Approximate values: calculated results with some random noise added.

What does approximate DFT-r2SCAN give for the rigid work of separation of largely disordered Zr3Ir on amorphous Al2O3 with 2 O/nm² between them (remark: a learned potential made the glass)? 3.49 J/m².
The entry for crystalline V3WN4 deposited on a-HfO2, with 7 O/nm² at the interface (remark: a learned potential made the glass) records the approximate DFT-r2SCAN rigid work of separation as 3.32 J/m².
Property: rigid work of separation; system: crystalline Os3Ta on amorphous Al2O3 (remark: a learned potential made the glass); approximate DFT-r2SCAN value: about 2.96 J/m².
For Re3Ir on amorphous ZrO2 (remark: a learned potential made the glass), approximate DFT-r2SCAN gives the rigid work of separation as about 2.62 J/m².
With approximate r2SCAN+rVV10, the unrelaxed W_sep for the single-layer WSe2/Pd (100) interface is about 1.4 J/m².
For the single-layer phosphorene/Al (110) interface, the approximate r2SCAN+rVV10 unrelaxed W_sep is about 0.69 J/m².
Based on approximate DFT-r2SCAN, the rigid work of separation for crystalline Ta3Pd deposited on a-ZrO2 (remark: a learned potential made the glass) is estimated at 3.54 J/m².
For the unrelaxed W_sep of the single-layer SnS2/CuZn (110) interface (remark: the sheet didn't stay whole), approximate r2SCAN+rVV10 yields 4.91 J/m².
For the unrelaxed W_sep for monolayer h-BN on Ca2N, the approximate r2SCAN+rVV10 value is 0.18 J/m².
Modelling crystalline Zr3HfN4 deposited on a-HfO2, with 7 O/nm² at the interface (remark: a learned potential made the glass) with approximate DFT-r2SCAN, one finds that the rigid work of separation is about 4.3 J/m².
